Machine-learning estimates, not calculations

Within ML-r²SCAN+rVV10, P-6m2 MoP(0001) on top of P63/mmc Re(10-10) is found to have a work per unit area to separate the interface into two free surfaces of 5.75 J/m^2.
P21/m Bi2In4S9(001) on top of I4/mmm Sr2ZnN2(001) was studied in ML-r²SCAN+rVV10, where its work per unit area to separate the interface into two free surfaces equals 1.04 J/m^2.
I4/mmm HfH2(112) on top of Immm V3B4(001) was studied in ML-r²SCAN+rVV10, where its work per unit area to separate the interface into two free surfaces equals 3.54 J/m^2.
Within ML-r²SCAN+rVV10, I4/mmm TaNi2(112) on top of I-42d CuInTe2(001) (remark: this method failed a lab check: work of separation) is found to have a work per unit area to separate the interface into two free surfaces of 3.1 J/m^2.
Within ML-r²SCAN+rVV10, P-62m TaN(10-11) on top of Pm-3m PrCd(100) is found to have a work per unit area to separate the interface into two free surfaces of 2.8 J/m^2.
Within ML-r²SCAN+rVV10, Pm-3m NdZn(110) on top of I4/mmm NbPd3(112) is found to have a work per unit area to separate the interface into two free surfaces of 3 J/m^2.
Fm-3m Pd(111) on top of P-3m1 MgAl2C2(10-11) was studied in ML-r²SCAN+rVV10 (remark: this method failed a lab check: work of separation), where its work per unit area to separate the interface into two free surfaces equals 2.68 J/m^2.
Within ML-r²SCAN+rVV10, CuPd(110)/N-terminated MoN(11−20) (remark: this method has passed no lab check, and failed one on pairs that react) is found to have a reversible work per unit area to separate the interface into two free surfaces of 2.01 J/m^2.
Within ML-r²SCAN+rVV10, Fd-3m SrPd2(111) on top of P63/mmc Ru(10-11) is found to have a work per unit area to separate the interface into two free surfaces of 2.85 J/m^2.
I4/mmm TaNi2(110) on P-3m1 SiTe2(0001) was studied in ML-r²SCAN+rVV10, where its work per unit area to separate the interface into two free surfaces equals 2.45 J/m^2.
I41/a CaWO4(112) on top of C2/c BiO2(111) was studied in ML-r²SCAN+rVV10, where its work per unit area to separate the interface into two free surfaces equals 1.22 J/m^2.
Within ML-r²SCAN+rVV10, Pm-3m LaPd3(100) on top of I-4 Cu2ZnGeTe4(001) (remark: this method failed a lab check: work of separation) is found to have a work per unit area to separate the interface into two free surfaces of 2.4 J/m^2.
Pm-3m CuAu3(100) on Ibam SiSe2(010) was studied in ML-r²SCAN+rVV10 (remark: this method failed a lab check: work of separation), where its work per unit area to separate the interface into two free surfaces equals 0.61 J/m^2.
P6222 NbSi2(0001) on top of C2/c Nb2O5(100) was studied in ML-r²SCAN+rVV10 (remark: this method failed a lab check: work of separation), where its work per unit area to separate the interface into two free surfaces equals 1.68 J/m^2.
C2/c Y2SiO5(10-1) on top of Fm-3m RbCl(100) was studied in ML-r²SCAN+rVV10, where its work per unit area to separate the interface into two free surfaces equals 0.81 J/m^2.
Within ML-r²SCAN+rVV10, P63/mmc Ti2AlC(0001) on top of P4/mmm CoPt(101) is found to have a work per unit area to separate the interface into two free surfaces of 5.23 J/m^2.
Within ML-r²SCAN+rVV10, I41md TaAs(001) on top of Fm-3m Au(111) is found to have a work per unit area to separate the interface into two free surfaces of 3.13 J/m^2.
Within ML-r²SCAN+rVV10, P63/mmc AlTi4N3(0001) on top of P-3m1 BaMg2Sb2(0001) (remark: this method failed a lab check: work of separation) is found to have a work per unit area to separate the interface into two free surfaces of 2.16 J/m^2.
Im-3m Ir3Ge7(110) on top of P63/mmc Cr2AlC(10-10) was studied in ML-r²SCAN+rVV10, where its work per unit area to separate the interface into two free surfaces equals 2.26 J/m^2.
C2221 Y3TaO7(110) on top of Fm-3m CdF2(111) was studied in ML-r²SCAN+rVV10, where its work per unit area to separate the interface into two free surfaces equals 2.08 J/m^2.
Pm-3m YPd3(100) on Pm-3m Pd3Sn(111) was studied in ML-r²SCAN+rVV10, where its work per unit area to separate the interface into two free surfaces equals 2.98 J/m^2.
Within ML-r²SCAN+rVV10, Cc Cu2SiS3(010) on P-3m1 MgCl2(0001) is found to have a work per unit area to separate the interface into two free surfaces of 0.17 J/m^2.
Pnma SrSnO3(001) on top of R-3 CaSnF6(01-12) was studied in ML-r²SCAN+rVV10, where its work per unit area to separate the interface into two free surfaces equals 1.18 J/m^2.
Pm-3m VTc(110) on top of P63/mmc Zr2InN(0001) was studied in ML-r²SCAN+rVV10, where its work per unit area to separate the interface into two free surfaces equals 4.76 J/m^2.
Fd-3m LaRu2(110) on top of P-4m2 Si3Ge(112) [diamond structure (110)] was studied in ML-r²SCAN+rVV10 (remark: this method failed a lab check: work of separation), where its work per unit area to separate the interface into two free surfaces equals 3.61 J/m^2.
Within ML-r²SCAN+rVV10, Fd-3m YPt2(110) on top of Fd-3m Bi2Sn2O7(110) (remark: this method failed a lab check: work of separation) is found to have a work per unit area to separate the interface into two free surfaces of 2.12 J/m^2.
Pm-3m Ni3Si(100) on top of P63mc ZnO(10-10) was studied in ML-r²SCAN+rVV10 (remark: this method failed a lab check: work of separation), where its work per unit area to separate the interface into two free surfaces equals 2.15 J/m^2.
Ni(001)/Ta3N5(110) was studied in ML-r²SCAN+rVV10 (remark: this method failed its lab check), where its reversible work per unit area to separate the interface into two free surfaces equals 2.48 J/m^2.
Within ML-r²SCAN+rVV10, P-6m2 TaN(10-10) on top of Pnnm NiSb2(101) is found to have a work per unit area to separate the interface into two free surfaces of 0.85 J/m^2.
Pm-3m NdHg(110) on top of Pm-3m MgAu(111) was studied in ML-r²SCAN+rVV10, where its work per unit area to separate the interface into two free surfaces equals 1.94 J/m^2.
Within ML-r²SCAN+rVV10, R-3m Bi2Te2S(0001) on top of C2/c YNbO4(010) is found to have a work per unit area to separate the interface into two free surfaces of 0.28 J/m^2.
P6/mmm SrAg5(0001) on top of P-3m1 Ho2O2Se(0001) was studied in ML-r²SCAN+rVV10 (remark: this method failed a lab check: work of separation), where its work per unit area to separate the interface into two free surfaces equals 0.95 J/m^2.